Estimated by a model fitted to DFT

crystal & theory & remark & ideal work of separation [J/m²] \\
\hline
film of Zr₃AlN (010) (Cmcm) on Au (111) (Fm3̄m) & surrogate r2SCAN+rVV10 & - & 3.95 \\
film of NbIr₃ (110) (Pm3̄m) on Re (101̄0) (P6₃/mmc) & surrogate r2SCAN+rVV10 & - & 5.25 \\
film of Nb₄O₅ (201) (P4₂/nmc) on K₂PtCl₆ (111) (Fm3̄m) & surrogate r2SCAN+rVV10 & this method failed a lab check: work of separation & 1.29 \\
film of Mo (110) (Im3̄m) on Ta₂Te₃ (201̄) (C2/m) & surrogate r2SCAN+rVV10 & - & 1.64 \\
P-3m1 Ta2C(01-11) on P63mc MgTe(10-10) & surrogate r2SCAN+rVV10 & this method failed a lab check: work of separation & 1.16 \\
film of Ba₂ZnAs₂ (110) (Ibam) on CaCN₂ (112̄0) (R3̄m) & surrogate r2SCAN+rVV10 & - & 0.8 \\
film of ScAl₃ (110) (Pm3̄m) on Al₂O₃ (0001) (R3̄c) & surrogate r2SCAN+rVV10 & this method failed a lab check: work of separation & 1.84 \\
film of HoTl (111) (Pm3̄m) on SrSb₂O₆ (112̄0) (P3̄1m) & surrogate r2SCAN+rVV10 & this method failed a lab check: work of separation & 3.87 \\
P-3m1 TiTe2(0001) on Fd-3m Ge(110) & surrogate r2SCAN+rVV10 & this method failed a lab check: work of separation & 0.51 \\
film of Ag (111) (Fm3̄m) on PrAlO₃ (101̄4) (R3̄c) & surrogate r2SCAN+rVV10 & this method failed a lab check: work of separation & 0.75 \\
film of NbAu₂ (101̄0) (P6/mmm) on SrSb₂O₆ (112̄0) (P3̄1m) & surrogate r2SCAN+rVV10 & this method failed a lab check: work of separation & 3.71 \\
film of AuBr (001) (P4₂/ncm) on LiRhO₂ (101̄4) (R3̄m) & surrogate r2SCAN+rVV10 & - & 0.51 \\
Fm-3m LaBi(100) on F-43m GaN(100) & surrogate r2SCAN+rVV10 & this method failed a lab check: work of separation & 2.84 \\
F-43m LuNiSb(110) on P31c Si3N4(10-10) & surrogate r2SCAN+rVV10 & - & 2.21 \\
P-3m1 Ni2In3(10-10) on P-3m1 HfTe2(0001) & surrogate r2SCAN+rVV10 & - & 0.85 \\
film of MgO (100) (Fm3̄m) on Li₂S (110) (Fm3̄m) & surrogate r2SCAN+rVV10 & - & 0.52 \\
film of LaRu₂ (100) (Fd3̄m) on Cu₂ZnSnSe₄ (100) (I4̄) & surrogate r2SCAN+rVV10 & this method failed a lab check: work of separation & 2.6 \\
Fm-3m Co(100) on P42/mnm MoO2(001) & surrogate r2SCAN+rVV10 & - & 2.45 \\
NiAl(110) on NaF(001) (rock salt structure) & surrogate r2SCAN+rVV10 & this method failed a lab check: a work of adhesion's change between two substrates & 0.45 \\
film of BaF₂ (110) (Fm3̄m) on TiNiSn (110) (F4̄3m) & surrogate r2SCAN+rVV10 & - & 1.06 \\
film of Mo₂C (010) (Pbcn) on CdGeAs₂ (110) (I4̄2d) & surrogate r2SCAN+rVV10 & this method failed a lab check: work of separation & 2.47 \\
film of YAg (110) (Pm3̄m) on Ta (100) (Im3̄m) & surrogate r2SCAN+rVV10 & - & 2.67 \\
Im-3m Fe(100) on C2/m NbSb2(20-1) & surrogate r2SCAN+rVV10 & - & 2.84 \\
P6/mmm YSi2(10-11) on P-6m2 TaN(10-11) & surrogate r2SCAN+rVV10 & - & 3.32 \\
film of ZnSb₂O₆ (100) (P4₂/mnm) on PbS (100) (Fm3̄m) & surrogate r2SCAN+rVV10 & - & 0.6 \\
film of Tc (0001) (P6₃/mmc) on LaCuO₂ (011̄2) (R3̄m) & surrogate r2SCAN+rVV10 & this method failed a lab check: work of separation & 1.77 \\
film of IrO₂ (110) (P4₂/mnm) on TmIn₃ (100) (Pm3̄m) & surrogate r2SCAN+rVV10 & - & 3.77 \\
I4/mmm Y2BiO2(001) on P63/mmc Nb4AlC3(0001) & surrogate r2SCAN+rVV10 & - & 2.95 \\
film of BiOBr (001) (P4/nmm) on Sr₃Sn₂O₇ (100) (Cmcm) & surrogate r2SCAN+rVV10 & - & 0.42 \\
trigonal boria-structured B₂O₃ (011̄1)–V (110) interface & surrogate r2SCAN+rVV10 & this method failed a lab check: a work of adhesion's change between two substrates & 1.44 \\
film of Ca₃BiN (100) (Pm3̄m) on KHgF₃ (100) (Pm3̄m) & surrogate r2SCAN+rVV10 & - & 3.28 \\
film of TaRu (101) (P4/mmm) on LaCuO₃ (112̄0) (R3̄c) & surrogate r2SCAN+rVV10 & - & 5.44 \\